Estimates, from a fitted model

ML-estimated fundamental gap [electronvolts]:
Sb₄GaS₈ [F4̄3m, cubic], 1.66
CuGa0.14In0.86Te2, 1.03
Tm2Ge0.1Si0.9O5, 6.35
AgMg₁.₅Mn₀.₅GaSe₄, 2.34
Pb₂FeTaS₆, 0.81
ZrTiS₄, 1.01
Bi2Te1.59Se1.41, 0.22
La₃CdGaS₇, 2.88